Estimated by a model fitted to DFT

Formula	Theory	Remark	Work of separation [J/m²]
Pt5Se4(001)/CdF2(110)	ML-estimated r2SCAN+rVV10	this method failed a lab check: work of separation	0.6
Fm-3m HfN(100) on Pm-3m YbHg(100)	ML-estimated r2SCAN+rVV10	-	1.8
Co2FeSi(110)/NbP(001)	ML-estimated r2SCAN+rVV10	-	4.5
TaO2(110)/ScAs(100)	ML-estimated r2SCAN+rVV10	-	1.1
Nb5Se4(100)/Pt2Si(112)	ML-estimated r2SCAN+rVV10	-	0.9
cubic ZnS(100)/NaMgF3(010)	ML-estimated r2SCAN+rVV10	-	0.8
P3121 IrGe4(10-11) on Fm-3m Co2FeAl(110)	ML-estimated r2SCAN+rVV10	-	2.7
hexagonal La(0001)/YF3(010)	ML-estimated r2SCAN+rVV10	this method failed a lab check: work of separation	0.8
Mg(10-10)/WS2(0001)	ML-estimated r2SCAN+rVV10	this method failed a lab check: work of separation	0.6
AuZn(110)/CsO(011)	ML-estimated r2SCAN+rVV10	this method failed a lab check: work of separation	0.5
BaS3(101)/PrNbO4(22-1)	ML-estimated r2SCAN+rVV10	-	0.9
LaN(100)/BaMg2P2(0001)	ML-estimated r2SCAN+rVV10	-	1.3